Estimated by a model fitted to DFT

| formula | theory | remark | work of separation W_sep [J/m²] |
|---|---|---|---|
| I4/m Ta4N5(100) on P63/mmc Nb2AlC(0001) | ML-predicted r2SCAN+rVV10 | - | 3.8 |
| I-4 ZnIn2Se4(100) on I4mm Pb2ZrTiO6(110) [perovskite (100)] | ML-predicted r2SCAN+rVV10 | - | 0.28 |
| Im-3m Na(110) on Pnma Cr3C2(001) | ML-predicted r2SCAN+rVV10 | - | 1.17 |
| BaPd (010) [Cmcm] on an Ag (111) [Fm-3m] substrate | ML-predicted r2SCAN+rVV10 | - | 1.2 |
| Ru (0001) [P63/mmc] on a Ba4Sb2O (101) [I4/mmm] substrate | ML-predicted r2SCAN+rVV10 | this method failed a lab check: work of separation | 1.69 |
| Ni3N (0001) [P6322] on a ScGe2 (010) [Cmcm] substrate | ML-predicted r2SCAN+rVV10 | - | 3.75 |
| LiI (100) [Fm-3m] on an OsAl2 (001) [I4/mmm] substrate | ML-predicted r2SCAN+rVV10 | - | 0.37 |
| TmTl (110) [Pm-3m] on an InGaSb2 (001) [P-4m2] [zincblende (100)] substrate | ML-predicted r2SCAN+rVV10 | this method failed a lab check: work of separation | 1.5 |